Properties predicted by machine learning (not simulated directly):

Ta2O5–Al2O3–HfO2 glass (45.1 mol% Ta2O5, 31.9 mol% Al2O3, 23 mol% HfO2) / ML-r2SCAN+rVV10 (remark: a learned potential made the glass) / mass density: 6.71 g/cm3
tin dioxide (SnO2) in P2_1/c, (11-1)-oriented surface, from the bulk band edges / ML-r2SCAN / valence band maximum below the vacuum level: 8.03 eV
Al0.1875Ga0.8125Sb/In0.375Al0.625As heterojunction, (110) orientation, at the in-plane lattice constant of In0.75Al0.25As / ML-HSE06 with spin–orbit coupling (remark: this method failed a lab check) / conduction band offset Ec(second layer) − Ec(first layer): -0.35 eV
silver(II) fluoride (AgF2) in Pbca / ML-HSE06 / ion-clamped dielectric constant: 3.63
In(001)/monolayer ZrNCl / ML-r2SCAN+rVV10 / energy per unit area to separate the interface into unrelaxed slabs: 0.29 J m⁻²
Sr2CdWO6 in P-3m1 / ML-r2SCAN+rVV10 / modulus of elasticity in shear: 43.2 GPa
Ba3NbF10 in Cmcm / ML-r2SCAN and HSE06 / ion-clamped dielectric constant: 2.41
Si4O7 in P2_1 / ML-r2SCAN / modulus of elasticity in shear: 36.2 GPa
AsB3O6 in C2 / ML-r2SCAN+rVV10 / modulus of elasticity in shear: 36.8 GPa
Ta4C3(100) surface in Cmmm / ML-r2SCAN / work function Φ: 3.79 eV
Si63W21Se16 glass / ML-r2SCAN+rVV10 (remark: a learned potential made the glass) / Young's modulus: 97 GPa
Se73Sn16Te11 glass / ML-r2SCAN (remark: a learned potential made the glass) / DC dielectric constant: 13.2